ML estimates for real and hypothetical materials.

- amorphous Si76B24 oxynitride with 29% N: ML-r²SCAN (remark: a learned potential made the glass) static dielectric constant 4.7
- Ca2CdAsP (Cmc21), (130) surface: ML-r2SCAN+rVV10 ionization energy 3.7 eV
- Nb(110) (Im-3m)/Ca3BN3(110) (P4/mmm): ML-r2SCAN+rVV10 with HSE06 band edges (remark: this method failed a lab check) electron barrier 0.0 eV
- non-crystalline La13Al11.1Sn9.2Ga5O61.8: ML-r2SCAN+rVV10 (remark: a learned potential made the glass) density 5.5 g/cm³